Task: estimate the ML-DFT (r2SCAN) result for NbSc3Bi4 (P3m1).
Answer: estimated band gap 0.00 eV